Estimates for ideal, clean interfaces

Formula  Functional  Remark  Result
CaO(100) with a BaSnF6(10-10) overlayer  ML-estimated r²SCAN+rVV10  -  work of separation per unit area 0.4 J m-2
Pm-3m NiAl(110) on P4mm BaTiO3(110)  ML-estimated r²SCAN+rVV10  this method failed a lab check: work of separation  work of separation per unit area 1.3 J m-2
Pnma SrRuO3(010) on Fm-3m Cu(110)  ML-estimated r²SCAN+rVV10  -  work of separation per unit area 2.3 J m-2
Mo3Si(100) with a HoS(100) overlayer  ML-estimated r²SCAN+rVV10  -  work of separation per unit area 2.1 J m-2
NiMnSb(111) with a Rh(100) overlayer  ML-estimated r²SCAN+rVV10  -  work of separation per unit area 4.6 J m-2
W2C(010) with a Ti(0001) overlayer  ML-estimated r²SCAN+rVV10  -  work of separation per unit area 5.7 J m-2
Pnnm Zr2Se(010) on P-3m1 TiTe2(0001)  ML-estimated r²SCAN+rVV10  -  work of separation per unit area 1.6 J m-2
OsSi(100) with a PrScO3(100) overlayer  ML-estimated r²SCAN+rVV10  -  work of separation per unit area 2.1 J m-2
orthorhombic CaSnO3(001) with a Nb2AlC(0001) overlayer  ML-estimated r²SCAN+rVV10  this method failed a lab check: work of separation  work of separation per unit area 4.2 J m-2
Bi12GeO20(110) with an YNi2(110) overlayer  ML-estimated r²SCAN+rVV10  this method failed a lab check: work of separation  work of separation per unit area 3.4 J m-2
Al(001)/C-terminated antiperovskite-structured Ti3AlC(111) interface  ML-estimated r²SCAN+rVV10  this method has passed no lab check, and failed one on pairs that react  interface separation energy 3.3 J m-2
BaMg2Bi2(0001) with a DyH2(111) overlayer  ML-estimated r²SCAN+rVV10  this method failed a lab check: work of separation  work of separation per unit area 0.9 J m-2